Estimates, from a fitted model

# ML-estimated volume per atom [Å³]; ML-estimated bulk modulus [GPa]
Al4GeO8: 9.9 191
La3Eu4Au: 40 21.9
Ba4Al2AgB8Cl3O18: 13.8 68
La8Nb7Se22: 23 75
SmV2Fe10Ge2Pd4: 13.9 154
Sr0.02Ba0.98PrFeCuO5.15: 13.0 109
C6Br4O: 19.3 10.3
Sr2P4Te2H2O17: 12.8 54
Cu6YS5Br: 17.8 71
YbRhP: 16.6 143
LiLu0.9Y0.1F4: 11.6 86
RbBaCoF6: 16.2 36.6
NaNb2AsS3O14: 13.9 34.2
Eu5.98Sn0.02Sb6S17: 24 45.6
PrGaPt3: 18.0 147
Mn3PH3S2O11: 11.3 57
PbIF7: 15.5 24.0
Dy3SiO: 20 98
La2Ni5Se: 17.1 101
CsKMoH4O6: 14.7 20.5
BaNaH3: 16.2 26.9
Cs2Na3NdO4: 19.2 46.1
Cs2RbFe3F12: 16.9 34.8
LiAlCl3: 23 17.1